Task: estimate the ML-r²SCAN+rVV10 and r²SCAN result for Ca3P4 (space group Fdd2, no. 43).
Answer: largest thickness coupling k2 0.34 %

Task: estimate the ML-r2SCAN result for ZnW2O7 (space group P21).
Answer: largest thickness coupling k2 16.26 %

Q: What does ML-r²SCAN+rVV10 and HSE06 give for CeKPS4 (space group P1, no. 1)?
A: The largest thickness coupling k2 is 8.12 %.

Task: estimate the ML-r²SCAN+rVV10 and r²SCAN result for BeSiAs2 (space group Pna21, no. 33).
Answer: largest thickness coupling k2 0.22 %

Q: What does ML-r2SCAN give for CaB2PdO6 (space group R3)?
A: The largest thickness coupling k2 is 1.23 %.

Task: estimate the ML-r²SCAN+rVV10 and r²SCAN result for Bi4Y2O9 (space group P212121, no. 19).
Answer: largest thickness coupling k2 0.37 %

Q: What does ML-r²SCAN+rVV10 and r²SCAN give for Y4CdP4S (space group R3m, no. 160)?
A: The largest thickness coupling k2 is 0.24 %.

Q: What does ML-r2SCAN give for Na2LuF5 (space group P212121)?
A: The largest thickness coupling k2 is 0.17 %.

Task: estimate the ML-r2SCAN result for CrZn2MgN4 (space group Pmn21, no. 31).
Answer: largest thickness coupling k2 1.72 %

Task: estimate the ML-r²SCAN+rVV10 and r²SCAN result for ordered Hg0.5Cd0.5Te (space group Cm, no. 8).
Answer: largest thickness coupling k2 0.09 %

Q: What does ML-r2SCAN give for Mg2YInSe5 (space group Cmc21)?
A: The largest thickness coupling k2 is 1.80 %.

Task: estimate the ML-r²SCAN+rVV10 and r²SCAN result for Au3TaSe4 (space group P-43m).
Answer: largest thickness coupling k2 0.52 %

Q: What does ML-r²SCAN+rVV10 and r²SCAN give for Zn2CdHg5S8 (space group P-42m, no. 111)?
A: The largest thickness coupling k2 is 2.60 %.

Task: estimate the ML-r2SCAN result for Sn4Ag4B4Te7Se9 (space group Cm, no. 8).
Answer: largest thickness coupling k2 1.22 %

Task: estimate the ML-r2SCAN result for Ca5BaB4O14 (space group Cmm2, no. 35).
Answer: largest thickness coupling k2 1.28 %

Q: What does ML-r2SCAN give for K2VO6P (space group P1, no. 1)?
A: The largest thickness coupling k2 is 4.08 %.

Task: estimate the ML-r²SCAN+rVV10 and r²SCAN result for Rb4BiSbO (space group I4mm).
Answer: largest thickness coupling k2 3.15 %

Task: estimate the ML-r2SCAN result for Cd2CrMgGe3N8 (space group Pmn21, no. 31).
Answer: largest thickness coupling k2 1.45 %

Task: estimate the ML-r²SCAN+rVV10 and r²SCAN result for Sb4Te4S9N6O2 (space group P1, no. 1).
Answer: largest thickness coupling k2 9.56 %

Q: What does ML-r²SCAN+rVV10 and r²SCAN give for ordered ZnTe0.8S0.2 (space group R3m, no. 160)?
A: The largest thickness coupling k2 is 0.10 %.

Q: What does ML-r2SCAN give for Ba3TeO6 (space group Cmc21, no. 36)?
A: The largest thickness coupling k2 is 0.18 %.

Q: What does ML-r2SCAN give for TiZrCa2O6 (space group P4mm, no. 99)?
A: The largest thickness coupling k2 is 20.82 %.

Task: estimate the ML-r2SCAN result for Ir3Ti7Zr8O36 (space group P31m, no. 157).
Answer: largest thickness coupling k2 0.73 %

Task: estimate the ML-r2SCAN result for Na2Al2SiS6 (space group Cc).
Answer: largest thickness coupling k2 3.42 %

Q: What does ML-r²SCAN+rVV10 and r²SCAN give for ZrGeTe3S (space group Cmc21, no. 36)?
A: The largest thickness coupling k2 is 2.12 %.

Q: What does ML-r2SCAN give for GaAl2AgSe4 (space group I-42m, no. 121)?
A: The largest thickness coupling k2 is 0.14 %.

Task: estimate the ML-r²SCAN+rVV10 and r²SCAN result for ordered Mg0.75Hg0.25Se (space group P-43m, no. 215).
Answer: largest thickness coupling k2 1.53 %

Q: What does ML-r2SCAN give for Zr2KSbSe6 (space group P-42m, no. 111)?
A: The largest thickness coupling k2 is 0.62 %.

Q: What does ML-r²SCAN+rVV10 and r²SCAN give for Al4ZnP4S (space group R3m, no. 160)?
A: The largest thickness coupling k2 is 0.04 %.

Task: estimate the ML-r²SCAN+rVV10 and r²SCAN result for Mg3CaBa2As3P (space group Cmc21, no. 36).
Answer: largest thickness coupling k2 1.58 %

Q: What does ML-r²SCAN+rVV10 and r²SCAN give for MgAg2SiTeSe3 (space group Cm, no. 8)?
A: The largest thickness coupling k2 is 0.98 %.